| formula | space group | method | inverse volume compressibility [GPa] |
|---|---|---|---|
| AsSe3 | Cmmm | ML-r2SCAN+rVV10 | 46 |
| BaHfV2GaO9 | Cm | ML-DFT-r2SCAN | 81 |
| CuAs5S8 | C2 | ML-DFT-r2SCAN | 16 |
| LiSeON | P63mc | ML-DFT-r2SCAN | 29 |
| TmRhB4 | Pbam | ML-DFT-r2SCAN | 226 |
| Tl3SnSe3 | P2_1/c | ML-r2SCAN+rVV10 | 23 |
| Gd4CoCd | F-43m | ML-DFT-r2SCAN | 52 |
| Mg8Pt2Ga | C2/m | ML-DFT-r2SCAN | 59 |
| Y3Li4 | Immm | ML-DFT-r2SCAN | 26 |
| Co5O4 | I4/m | ML-DFT-r2SCAN | 165 |
| Ag3Zn | Pm-3m | ML-DFT-r2SCAN | 103 |
| La6Fe8SiW2 | P2/m | ML-DFT-r2SCAN | 65 |